Estimates, from a fitted model

compound | ML-estimated band gap energy [eV]
Sr2FeCuPb2S6 | 1.1
GaAs<sub>0.16</sub>N<sub>0.84</sub> (#186) | 2.2
Sb0.98Bi0.02SI | 1.9
ScClO | 5.7
Hg<sub>8.1</sub>Be<sub>0.9</sub>P<sub>5</sub>I<sub>6</sub> | 1.8
lithium aluminum nitride (LiAlN<sub>14</sub>) | 5.1
Ga<sub>0.026</sub>Si<sub>0.0388</sub>Ge<sub>0.9302</sub>Mo<sub>0.005</sub>O<sub>2</sub> | 4.8
potassium lanthanum cadmium telluride (KLaCdTe<sub>3</sub>) | 2.0
TlHCl | 3.7
PtS<sub>0.03</sub>O<sub>0.97</sub> | 1.0
CTi<sub>2</sub>N<sub>4</sub> | 2.0
chromium selenide (CrSe<sub>3</sub>) | 0.51
potassium cesium yttrium telluride (K<sub>0.4</sub>Cs<sub>0.6</sub>YTe<sub>2</sub>) | 2.3
Ba<sub>3</sub>InS<sub>4</sub>Br | 3.4
Al<sub>0.56</sub>Cd<sub>0.44</sub>Sb<sub>0.45</sub>Te<sub>0.55</sub> | 1.8
Zn0.3Pd0.7O | 0.8
Ca<sub>2</sub>P<sub>3</sub>HO<sub>9</sub> | 7.7
sodium niobium oxide (NaNb<sub>2</sub>O<sub>6</sub>) | 3.5
Sr<sub>4</sub>CaGe<sub>2</sub>Se<sub>8</sub>S | 2.3
BiI<sub>0.35</sub>Br<sub>0.65</sub> | 0.17
Sn<sub>0.74</sub>Ge<sub>0.26</sub>S | 1.3
Co<sub>4</sub>Ge<sub>3</sub>S<sub>6</sub>O<sub>6</sub> | 2.1
Ba2MoS5 | 2.0
AgGeNd3Se7 | 1.9